# Neural-network predictions for known or invented materials (not calculations)

With ML-r2SCAN+rVV10, we obtain for 1L-MoSi$_2$N$_4$ supported on IrO$_2$(110) an ideal work of separation (unrelaxed) of 0.51 J/m².

With ML-HSE06 + SOC, we obtain for the interface of AlAs$_{1-x}$P$_x$ (x = 0.4375) with GaP on a (110) InP substrate (remark: this method failed a lab check) a ΔE$_c$ (GaP relative to AlAs$_{0.5625}$P$_{0.4375}$) of -0.23 eV.

With ML-HSE, we obtain for WOF4 (P21/c) a predicted bandgap energy of 6.14 eV.

Calculations on Sc9CrSb2Te6S13 (P-3) (at 300 K) with ML-r2SCAN+rVV10 yield a lattice contribution to thermal conductivity in the isotopically pure limit of 1.95 W m-1 K-1.